Estimated by a model fitted to DFT

- IGZO [P2/m], Ge(Ga)-Be(i) associate, ordered alloy: surrogate HSE binding energy of the complex (> 0 is attractive) for Ge(Ga)• + Be(i)•• ⇌ (Ge(Ga)-Be(i))••• -0.73 eV
- θ-alumina [C2/m], Hf diffusing interstitially, q=+1: surrogate r²SCAN migration barrier 1.59 eV
- ZrO2 [P42/nmc], C migration by the interstitial mechanism, tetragonal, charge +2: ML-predicted HSE migration barrier 1.22 eV
- CuAu-I ordered InGaAs2 [P-4m2], Nb(Ga)-Zn(Ga) associate, ordered alloy: ML-predicted HSE binding energy of the complex (> 0 is attractive) for Nb(Ga)× + Zn(Ga)′ ⇌ (Nb(Ga)-Zn(Ga))′ 0.08 eV